Estimated by a model fitted to DFT

According to estimated r2SCAN+rVV10, scheelite-structured HfGeO$_{4}$(112) with a Cu$_{3}$Au(111) overlayer (remark: this method failed a lab check: a work of adhesion's change between two substrates) has a work of interfacial separation per unit area of 1.54 J/m². At the estimated r2SCAN+rVV10 level, Ni$_{3}$N(0001) on a PdTe$_{2}$(0001) substrate shows an interface separation energy of 2.37 J/m². At the estimated r2SCAN+rVV10 level, FePt(001) on a Ga$_{2}$Te$_{5}$(100) substrate (remark: this method failed a lab check: work of separation) shows an interface separation energy of 2.08 J/m². According to estimated r2SCAN+rVV10, Cmcm FeAl6(100) on Fm-3m Ni(111) has an interface separation energy of 3.72 J/m². At the estimated r2SCAN+rVV10 level, Fd-3m Si(100) on Pnma NdRhO3(100) shows an interface separation energy of 3.05 J/m². According to estimated r2SCAN+rVV10, V$_{3}$Sb(110) on a RuIn$_{3}$(001) substrate (remark: this method failed a lab check: work of separation) has an interface separation energy of 3.53 J/m². According to estimated r2SCAN+rVV10, Fm-3m Pt(100) on Pnma NiSi(011) has an interface separation energy of 4.52 J/m². At the estimated r2SCAN+rVV10 level, Rb$_{2}$Se(111) on a Sr$_{2}$Nb$_{2}$O$_{7}$(010) substrate shows an interface separation energy of 0.34 J/m². According to estimated r2SCAN+rVV10, NbGa$_{3}$(101) on a ScS(100) substrate has an interface separation energy of 1.39 J/m². At the estimated r2SCAN+rVV10 level, MnTiO$_{3}$(10$\bar{1}$4) on a MgTiO$_{3}$(10$\bar{1}$4) substrate shows an interface separation energy of 1.97 J/m². At the estimated r2SCAN+rVV10 level, Au(100) on a Li$_{3}$NbO$_{4}$(110) substrate (remark: this method failed a lab check: work of separation) shows an interface separation energy of 0.61 J/m². According to estimated r2SCAN+rVV10, CaS(100) on a BaNb$_{2}$O$_{6}$(021) substrate has an interface separation energy of 0.57 J/m².